| crystal | symmetry | system | functional | remark | Ec − ε(+1/0) [eV] |
|---|---|---|---|---|---|
| ordered Mg0.25Hg0.75Se | P-43m, cubic | H_i center | ML-HSE06 | further charges may be stable | 0.0 |
| AuO2 | P4_2/mnm, tetragonal | F_O center | ML-r2SCAN with HSE06 band edges | further charges may be stable | 0.2 |
| Mg5CaAs4 | P-3m1, trigonal | C_As center | ML-r2SCAN with HSE06 band edges | further charges may be stable | 1.8 |
| PbTe | Fm-3m, cubic | Bi_Pb center | ML-r2SCAN+rVV10 with HSE06 band edges | further charges may be stable | 0.0 |
| InMg5KO7 | P2/m, monoclinic | F_O center | ML-HSE06 | further charges may be stable | 0.2 |
| Ag2O3 | Fdd2, orthorhombic | Cl_O center | ML-r2SCAN with HSE06 band edges | further charges may be stable | 0.3 |
| Mg4MnS5 | I-4m2 | Mn on S's site | ML-DD-RSH-CAM | further charges may be stable | 2.2 |
| BaSrZn2O2Se2 | P3m1 | Li on Sr's site | ML-HSE06 | further charges may be stable | 2.9 |
| Sc2GeTe4 | C2/m, monoclinic | Dy_Sc center | ML-DD-RSH-CAM | further charges may be stable; 4f levels left out | 1.0 |
| ordered Mg0.25Zn0.75O | Cm, monoclinic | Zr_i center | ML-HSE06 | further charges may be stable | 0.1 |
| Sc2Si2O7 | C2/m, monoclinic | Cl_O center | ML-r2SCAN with HSE06 band edges | further charges may be stable | 1.0 |
| ZnBa2Ge2O7 | P-42_1m, tetragonal | Cu_Ge center | ML-HSE06 | further charges may be stable | 4.4 |
| MoErO4I | P2_1/c, monoclinic | I_O center | ML-HSE06 | further charges may be stable; 4f levels left out | 1.1 |
| Mg5BaAs4 | P-3m1, trigonal | La_Ba center | ML-r2SCAN with HSE06 band edges | further charges may be stable | 0.0 |
| HfBa3F10 | Cmcm, orthorhombic | O_F center | ML-HSE06 | further charges may be stable | 6.8 |
| layered perovskite Ti2Ca3O7 | - | Cl_O center | ML-HSE06 | further charges may be stable | 0.1 |